Estimates for ideal, clean interfaces

Within ML-r²SCAN+rVV10, TiSi(110) on GaP(100) (remark: this method failed a lab check: work of separation) is found to have a work of interfacial separation of 2.02 J/m².

SrMg(100) on Hf2Si(001) was studied in ML-r²SCAN+rVV10, where its work of interfacial separation equals 2.23 J/m².

Within ML-r²SCAN+rVV10, YPt3(100) on Ca(100) is found to have a work of interfacial separation of 3.55 J/m².

Within ML-r²SCAN+rVV10, Ta2Se3(10-1) on CsCuO(100) (remark: this method failed a lab check: work of separation) is found to have a work of interfacial separation of 0.46 J/m².

Mo(100) on CdAs2(110) was studied in ML-r²SCAN+rVV10 (remark: this method failed a lab check: work of separation), where its work of interfacial separation equals 2.97 J/m².

Within ML-r²SCAN+rVV10, Pm-3m SrMg(110) on P4/nmm NdOBr(001) (remark: this method failed a lab check: work of separation) is found to have a work of interfacial separation of 0.36 J/m².

Within ML-r²SCAN+rVV10, HfB2(11-20) on Ag2BaGeS4(100) (remark: this method failed a lab check: work of separation) is found to have a work of interfacial separation of 1.76 J/m².

BaF2(110) on CdZnTe2(112) [zincblende (110)] was studied in ML-r²SCAN+rVV10, where its work of interfacial separation equals 0.57 J/m².

Pd3S(111) on Ta2AlC(0001) was studied in ML-r²SCAN+rVV10, where its work of interfacial separation equals 4.56 J/m².

Within ML-r²SCAN+rVV10, P-62m TaN(10-10) on F-43m LiAlGe(110) (remark: this method failed a lab check: work of separation) is found to have a work of interfacial separation of 2.29 J/m².

In(101) on TiSi2(010) (C49 structure) was studied in ML-r²SCAN+rVV10 (remark: this method has passed no lab check, and failed one on pairs that react), where its work of separation (WoS) equals 1.63 J/m².

Within ML-r²SCAN+rVV10, MoC(10-10) on PtAl(110) is found to have a work of interfacial separation of 3.09 J/m².

Fm-3m Cu(100) on Pm-3m Pd3Sn(111) was studied in ML-r²SCAN+rVV10, where its work of interfacial separation equals 2.97 J/m².

Within ML-r²SCAN+rVV10, Lu(10-11) on MgB2(0001) is found to have a work of interfacial separation of 5.25 J/m².

Within ML-r²SCAN+rVV10, NaTmS2(10-14) on NaInS2(10-14) is found to have a work of interfacial separation of 1.08 J/m².

Within ML-r²SCAN+rVV10, Ag2F(01-11) on HfH2(112) is found to have a work of interfacial separation of 2.51 J/m².